{"formula": "fcc Ru", "case": "dilute Mo solute", "xc": "ML-DFT-r2SCAN", "enthalpy of solution from the pure element [eV]": -0.38}
{"formula": "Rh", "case": "dilute La solute", "xc": "ML-DFT-r2SCAN", "enthalpy of solution from the pure element [eV]": 0.44}